Estimated by a model fitted to DFT

CsCl-type NdCd(111)/CsCl-type HoHg(111) stack / ML-estimated r2SCAN+rVV10 / work of separation: 2.77 J/m²
tetragonal Hf₂Ge(101)/trigonal MgAl₂C₂(101̄1) stack / ML-estimated r2SCAN+rVV10 (remark: this method failed a lab check: work of separation) / work of separation: 1.98 J/m²
L12 ThRh₃(110)/cubic LaMg(100) stack / ML-estimated r2SCAN+rVV10 / work of separation: 4.09 J/m²
fcc Pd(100)/cubic YbHg(100) stack / ML-estimated r2SCAN+rVV10 / work of separation: 3.77 J/m²
trigonal Ta₂C(0001)/C40 NbGe₂(0001) stack / ML-estimated r2SCAN+rVV10 / work of separation: 4.67 J/m²
hexagonal Zn(0001)/orthorhombic HfGeTe₄(010) stack / ML-estimated r2SCAN+rVV10 (remark: this method failed a lab check: work of separation) / work of separation: 0.28 J/m²
β′-TaRu(111)/rhombohedral KErS₂(101̄4) stack / ML-estimated r2SCAN+rVV10 (remark: this method failed a lab check: work of separation) / work of separation: 1.68 J/m²
CsCl-type ThTe(110)/double perovskite Ca₃WO₆(010) stack / ML-estimated r2SCAN+rVV10 (remark: this method failed a lab check: work of separation) / work of separation: 1.9 J/m²
cubic PrB₆(111)/WC-type MoP(0001) stack / ML-estimated r2SCAN+rVV10 / work of separation: 3.71 J/m²
P4/mmm TiAl(001) on P63/mmc ScTe(10-13) / ML-estimated r2SCAN+rVV10 / work of separation: 2.82 J/m²
cubic Cu₃Au(111)/orthorhombic Ba₅Sb₄(201) stack / ML-estimated r2SCAN+rVV10 (remark: this method failed a lab check: work of separation) / work of separation: 1.5 J/m²
Pm-3m HoRh(110) on R-3m CdCl2(0001) / ML-estimated r2SCAN+rVV10 (remark: this method failed a lab check: work of separation) / work of separation: 0.69 J/m²